# A fitted model's guesses for materials that may not exist (not first-principles results)

[ML-HSEsol] Zn3MgTe4 (C2, monoclinic) (remark: without LO-TO splitting): highest optical phonon frequency at Γ = 267 1/cm
[ML-r2SCAN+rVV10] Ag2In2SnS6 (C2/m): predicted band-gap energy = 0.99 eV
[ML-RPBE] Ag3Zr (P6_3/mcm, hexagonal), (10-11) slab: COOH adsorption energy (RPBE) = -1.35 eV
[ML-r2SCAN on a learned potential's paths] V4Zn5 (I4/mmm), Zn migration by the vacancy mechanism, path: the easiest: migration energy ΔE_m = 0.40 eV